These calculated values have been blurred a little, so none is exact

{"formula": "HfO2", "sg": "Pca21", "case": "C on O's site next to Sr on Hf's site", "xc": "approximate HSE", "association energy (positive = bound) for neutral pair from neutral constituents [eV]": 5.06}